ML estimates (not calculations).

With ML-DFT-r2SCAN, we obtain for Va_O× in Y2VO5 (yttrium vanadium oxide) (P212121) (O-rich conditions) a formation energy of 4.87 eV.
With ML-DFT-r2SCAN, we obtain for Vac_N× in Sr3Sc2N4 (strontium scandium nitride) (C2/c) (N-rich conditions) a formation energy of 3.62 eV.
Calculations on a neutral Ge vacancy in Sr7Ge(BO3)6 (R-3) (Ge-rich) with ML-DFT-r2SCAN yield a formation energy of 10.10 eV.
With ML-DFT-r2SCAN, we obtain for Vac_Mg× in Ba5Sr4MgSi9Pd3 (P-6m2) (Mg-rich conditions) a formation energy of 1.40 eV.
With ML-DFT-r2SCAN, we obtain for Vac_Mn× in inverse Heusler Mn2NiSb (Mn-rich conditions) a formation energy of -0.50 eV.
With ML-DFT-r2SCAN, we obtain for Vac_Fe× in YFeSn3 intermetallic (Cmmm) (Fe-rich conditions) a formation energy of 0.07 eV.
With ML-r²SCAN+rVV10, we obtain for a neutral S vacancy in KSbS2 (P-1) (S-rich) a formation energy of 1.59 eV.
Calculations on a neutral Zr vacancy in ZrRh2 (Cmcm) (Zr-rich) with ML-DFT-r2SCAN yield a formation energy of 4.46 eV.
Calculations on Vac_Br× in Ag2Hg3Br8 (silver mercury bromide) (R-3m) (Br-rich conditions) with ML-r²SCAN+rVV10 yield a formation energy of 1.56 eV.
Calculations on a neutral O vacancy in Na3LiNb4O12 (R-3) (O-rich) with ML-DFT-r2SCAN yield a formation energy of 5.84 eV.
With ML-DFT-r2SCAN, we obtain for Vac_Bi× in K8HfNb7Bi24 intermetallic (R3m) (Bi-rich conditions) a formation energy of 0.77 eV.
With ML-DFT-r2SCAN, we obtain for Va_Mn× in V8Mn7 intermetallic (P4332) (Mn-rich conditions) a formation energy of 2.37 eV.
With ML-DFT-r2SCAN, we obtain for a neutral Sc vacancy in ScTa3N6 (P21/m) (Sc-rich) a formation energy of 7.66 eV.
With ML-DFT-r2SCAN, we obtain for Vac_Ge× in CaMnFeGe2 (calcium manganese iron germanide) (P4/nmm) (Ge-rich conditions) a formation energy of 2.01 eV.
Calculations on Vac_Ni× in Hf2MoNi intermetallic (Fm-3m) (Ni-rich conditions) with ML-DFT-r2SCAN yield a formation energy of 2.17 eV.
With ML-DFT-r2SCAN, we obtain for Vac_Ca× in CaLa3Au4 intermetallic (I4/mmm) (Ca-rich conditions) a formation energy of 2.14 eV.